hexagonal intermetallic AgAu6Zn6 [P6/mmm, #191]; ML-r2SCAN; mean linear CTE at 300 K 19.2 ppm/K
(001) orthorhombic intermetallic Ca3Zr3Ga8 surface [Immm, #71]; ML-r2SCAN; surface energy σ 0.93 J/m^2
rhombohedral LiRhO2 (0001) grown on InGaTe3 (0001) [P6_3/mmc]; ML-r2SCAN+rVV10 (remark: this method failed a lab check); work of separation W_sep 0.50 J/m^2
HfO2 with an AlMg metal gate; ML-r2SCAN (remark: a learned potential made the glass; this method failed a lab check); gate electrode EWF 3.31 eV